Crystal & Symmetry & Case & Functional & Result \\
\hline
Bi$_{2}$Ba$_{2}$Se$_{5}$ & P$\bar{3}$m1 & temp. 300 K & ML-r2SCAN+rVV10 & isotope-pure lattice thermal conductivity (LTC) 1.52 W m-1 K-1 \\
AlZnPS & R3m & - & ML-r2SCAN meta-GGA & κ$_{L}$ (avg., isotopically pure, 300 K, r2SCAN-BTE) 24.8 W m-1 K-1 \\
In$_{15}$Zn$_{4}$Rb$_{3}$Si$_{2}$Te$_{8}$Se$_{24}$ & P$\bar{1}$ & temp. 300 K & ML-r2SCAN+rVV10 & isotope-pure lattice thermal conductivity (LTC) 0.38 W m-1 K-1 \\
CoMn$_{2}$Ca$_{6}$Li$_{2}$O$_{10}$ & R3 & temp. 300 K & ML-r2SCAN+U & isotope-pure lattice thermal conductivity (LTC) 3.5 W m-1 K-1 \\